Estimates from a network trained on simulations for materials that may not exist.

Calculations on amorphous Ta<sub>0.62</sub>Si<sub>0.23</sub>Zn<sub>0.15</sub>O<sub>2.16</sub> with ML-r²SCAN (remark: a learned potential made the glass) yield a static dielectric constant of 13.
With ML-r²SCAN, we obtain for amorphous Hf<sub>0.83</sub>Ge<sub>0.17</sub>O<sub>2</sub> (remark: a learned potential made the glass) a static dielectric constant of 17.